- amorphous Zn78Na15Si7 oxide: ML-r2SCAN+rVV10 (remark: a learned potential made the glass) gravimetric density 4.8 g/cm^3
- amorphous Ti<sub>43</sub>Ta<sub>32</sub>Nb<sub>25</sub>: ML-r2SCAN (remark: a learned potential made the glass) gravimetric density 9.3 g/cm^3
- amorphous Al46Hf35La19 oxide: ML-r2SCAN+rVV10 (remark: a learned potential made the glass) gravimetric density 6.3 g/cm^3
- amorphous Ta<sub>57</sub>W<sub>41</sub>Y<sub>2</sub>: ML-r2SCAN (remark: a learned potential made the glass) gravimetric density 16.2 g/cm^3
- amorphous Fe<sub>50</sub>B<sub>28</sub>Al<sub>22</sub>: ML-r2SCAN (remark: a learned potential made the glass) gravimetric density 5.8 g/cm^3
- amorphous La<sub>64</sub>Hf<sub>20</sub>Se<sub>16</sub>: ML-r2SCAN+rVV10 (remark: a learned potential made the glass) gravimetric density 7.3 g/cm^3
- amorphous Si<sub>0.58</sub>La<sub>0.26</sub>Ta<sub>0.16</sub>O<sub>0.52</sub>N<sub>0.96</sub>: ML-r2SCAN+rVV10 (remark: a learned potential made the glass) gravimetric density 5.2 g/cm^3
- amorphous Nb<sub>2</sub>O<sub>5</sub>–TiO<sub>2</sub>–ZrO<sub>2</sub>–B<sub>2</sub>O<sub>3</sub> (21.6 mol% Nb<sub>2</sub>O<sub>5</sub>, 37.8 mol% TiO<sub>2</sub>, 27 mol% ZrO<sub>2</sub>, 13.5 mol% B<sub>2</sub>O<sub>3</sub>): ML-r2SCAN+rVV10 (remark: a learned potential made the glass) gravimetric density 4.2 g/cm^3